formula	space group	functional	imaginary part of the interband dielectric function at 5 eV
BaCuGaMo	C2/m	ML-r²SCAN	5.59
LaRh₄V	F-43m, no. 216	ML-r²SCAN	8.9